# ML estimates for real and hypothetical materials (not calculations)

ML-HSE06 + spin-orbit coupling predicts that an InxGa1−xSb (x = 0.5625)/InxGa1−xSb (x = 0.5) heterostructure, strained to InP0.3125Sb0.6875 (001) (remark: this method failed a lab check) has a CBO (second layer relative to the first layer) of 0.02 eV. ML-r2SCAN predicts that dilute-limit Sn incorporation in holmium (Ho) (P6/mmm) has an E_sol relative to the pure solute element of -1.66 eV. ML-r²SCAN+rVV10 gives DyFe2Co3 (P63mc) a rigidity modulus of 53 GPa. ML-r2SCAN predicts that the (201) surface of USc2C4 (Cmmm) has a surface energy σ of 1.42 J/m^2. an ML model of a dielectric-dependent hybrid + spin-orbit coupling predicts that a SrxPb1−xTiO3 (x = 0.5)/CaZrO3 heterostructure, strained to SrTiO3 (001) (remark: this method failed a lab check) has a VBO (first layer relative to the second layer) of 1.50 eV. ML-r2SCAN gives amorphous Si66Mg30Y4 oxynitride with 16% N (remark: a learned potential made the glass) a formation energy of -2.62 eV per atom. ML-r2SCAN gives Mo3Si on AlN(0001) an interface energy per unit area of 2.63 J/m^2. ML-r²SCAN+rVV10 gives C6H4Cl2CuN2Se (P21/m) a hole eff. mass of 6.8 mₑ.